Estimated by a model fitted to DFT

When a 3C-Ag(100)/MgCu2-type ScNi$_{2}$(111) junction is calculated with ML-predicted r2SCAN+rVV10, the work of separation is 2.61 J/m².

We ran ML-predicted r2SCAN+rVV10 on a trigonal PtSe$_{2}$(0001)/cubic ZrRu(110) junction and found that its work of separation is 2.25 J/m².